Calculated results with some random noise added

With approximate HSE06, we obtain for a carbon atom occupying a gallium site paired with a missing nitrogen atom in wurtzite GaN (remark: C_Ga–v_N can rearrange into a lower defect) a binding energy when E_F lies at the valence band's top of 0.7 eV.

Calculations on the 1NN complex of the Al monovacancy with one N atom in place of a host O atom in α-Al2O3 [R-3c] with approximate HSE06 (remark: N_O–v_Al(+1) can rearrange into a lower defect; N_O–v_Al can rearrange into a lower defect; v_Al can rearrange into a lower defect) yield an energy released by the reaction N_O(+1) + v_Al(0) → N_O–v_Al(+1) of 4.53 eV.